At the ML-DFT (r2SCAN) level, Sr2CuWO6 (I4/m) shows a high-frequency dielectric constant of 5.08.
According to ML-DFT (r2SCAN), Sr3Ca3CrMoN8 (P2/c) has a high-frequency dielectric constant of 5.78.
At the ML-hybrid DFT (HSE06) level, F$_9$Fe$_2$Tl$_3$ (P6$_3$/mmc) shows a high-frequency dielectric constant of 2.99.
At the ML-r²SCAN and r²SCAN+rVV10 level, ordered CaTe$_{0.5}$Se$_{0.5}$ (P$\bar{6}$m2) shows a high-frequency dielectric constant of 5.54.
According to ML-hybrid DFT (HSE06), Ba$_{21}$Cu$_3$O$_{40}$Sr$_2$ (R$\bar{3}$) has a high-frequency dielectric constant of 4.27.
At the ML-hybrid DFT (HSE06) level, BaO$_4$Rb$_2$Si (P1) shows a high-frequency dielectric constant of 2.68.
According to ML-DFT (r2SCAN), BiO$_6$Sm$_3$ (Ia$\bar{3}$) has a high-frequency dielectric constant of 4.59.
At the ML-r²SCAN0 level, Cu$_4$GeLi$_4$N$_2$O$_3$ (P$\bar{1}$) shows a high-frequency dielectric constant of 4.91.
At the ML-hybrid DFT (HSE06) level, FeS$_5$Th$_2$ (C2/c) shows a high-frequency dielectric constant of 7.57.
At the ML-hybrid DFT (HSE06) level, Cs$_3$NbTe$_4$ (P$\bar{4}$3m) shows a high-frequency dielectric constant of 4.08.
At the ML-r²SCAN and r²SCAN+rVV10 level, C11H11N9O3 (P-1) shows a high-frequency dielectric constant of 3.05.
According to ML-DFT (r2SCAN), MgNbN3 (C2/m) has a high-frequency dielectric constant ε$_∞$ (r2SCAN) of 8.1.
According to ML-DFT (r2SCAN), SrInSi2GeC4N11 (P-3m1) has a high-frequency dielectric constant ε$_∞$ (r2SCAN) of 3.65.
According to ML-HSE06, on the structure from r²SCAN+U, Fe$_2$NiO$_5$Ti (Ima2) has a high-frequency dielectric constant of 5.08.
At the ML-hybrid DFT (HSE06) level, CaLaNbO$_6$Zn (P2$_1$/c) shows a high-frequency dielectric constant of 4.39.
According to ML-hybrid DFT (HSE06), RbS$_4$Y (P4/nbm) has a high-frequency dielectric constant of 5.01.
At the ML-DFT (r2SCAN) level, Tl4Au6Se5 (P-62c) shows a high-frequency dielectric constant ε$_∞$ (r2SCAN) of 9.6.
At the ML-DFT (r2SCAN) level, Hf$_2$O$_{15}$Pb$_5$Ti$_3$ (Pmm2) shows a high-frequency dielectric constant of 5.83.
At the ML-DFT (r2SCAN) level, Ca$_2$Hf$_3$S$_8$ (C2/m) shows a high-frequency dielectric constant of 5.91.
According to ML-HSE06, on the structure from r²SCAN, BO$_9$WY$_3$ (P6$_3$) has an ion-clamped dielectric constant from the HSE06 hybrid functional of 3.86.
According to ML-DFT (r2SCAN), O$_{23}$S$_3$Sb$_6$Sr (Pm) has a high-frequency dielectric constant ε$_∞$ (r2SCAN) of 3.68.
At the ML-DFT (r2SCAN) level, CaO$_{14}$RaU$_4$ (C2) shows a high-frequency dielectric constant of 4.64.
According to ML-HSE06, on the structure from r²SCANh, KS$_2$Sc (P3m1) has an ion-clamped dielectric constant from the HSE06 hybrid functional of 4.82.
At the ML-DFT (r2SCAN) level, As$_8$Na$_2$Sn$_2$Zn$_7$ (P4$_2$/nmc) shows a high-frequency dielectric constant of 13.5.